* MgO2H2 (0001) on top of Si (111): ML-r²SCAN+rVV10 (remark: this method failed a lab check) work of separation 0.3 J m-2
* RhTe (10-10) on top of SrTiO3 (110), coincidence cell 3: ML-r²SCAN+rVV10 (remark: this method failed a lab check) work of separation 0.4 J m-2
* Fm-3m ZrN(100) on F-43m AlP(100): ML-r²SCAN+rVV10 (remark: this method failed a lab check) work of separation 1.7 J m-2
* PbZrO3 (011) on top of LiO (10-10): ML-r²SCAN+rVV10 (remark: this method failed a lab check) work of separation 0.8 J m-2